Estimates from a network trained on simulations for possibly hypothetical materials (not first-principles results).

Compound  Method  Remark  Unrelaxed W_sep [J m⁻²]
Cu3Tc on amorphous Al2O3  ML-DFT (r2SCAN)  a learned potential made the glass  1.12
Ta3Pt on amorphous HfO2  ML-DFT (r2SCAN)  a learned potential made the glass  3.34
film of NbSn on a-Al₂O₃  ML-DFT (r2SCAN)  a learned potential made the glass  0.45
Zn3Ni on amorphous SiO2  ML-DFT (r2SCAN)  a learned potential made the glass  0.15
film of IrMg on a-HfO₂  ML-DFT (r2SCAN)  a learned potential made the glass  2.73
film of Rh₃Ti on a-ZrO₂  ML-DFT (r2SCAN)  a learned potential made the glass  2.41
film of BiMo on a-SiO₂  ML-DFT (r2SCAN)  a learned potential made the glass  0.04
film of CdMo on a-Al₂O₃  ML-DFT (r2SCAN)  a learned potential made the glass  0.65
film of Al₃Ca on a-SiO₂  ML-DFT (r2SCAN)  a learned potential made the glass  1.60
film of crystalline WAlC₂ on a-Al₂O₃, with 4.5 O/nm² at the interface  ML-DFT (r2SCAN)  a learned potential made the glass  2.49
film of crystalline TiVN₂ on a-HfSiO₄, with 4.5 O/nm² at the interface  ML-DFT (r2SCAN)  a learned potential made the glass  2.47
film of ScY on a-SiO₂  ML-DFT (r2SCAN)  a learned potential made the glass  3.86
film of IrV on a-Al₂O₃  ML-DFT (r2SCAN)  a learned potential made the glass  2.50
film of crystalline IrPt on a-ZrO₂  ML-DFT (r2SCAN)  a learned potential made the glass  1.48
film of Tc₃Si on a-HfO₂  ML-DFT (r2SCAN)  a learned potential made the glass  2.06
crystalline NiIn on amorphous Al2O3  ML-DFT (r2SCAN)  a learned potential made the glass  0.53